* Ir3Ru on amorphous HfO2: ML-r2SCAN (remark: a learned potential made the glass; this method failed a lab check) effective metal work function 4.66 eV
* Mg2 N1 Na2 O9 P3 (P2₁3, no. 198): ML-r2SCAN (remark: without LO-TO splitting) highest optical phonon frequency at Γ 1240 1/cm
* LaBiS3 (Pnma): ML-r²SCAN+rVV10 (remark: without LO-TO splitting) highest optical phonon frequency at Γ 304 1/cm
* B3 AlSb, Alᵢ diffusion, ion charge: 3, path: the easiest: ML-r²SCAN on a learned potential's paths diffusion energy barrier 0.81 eV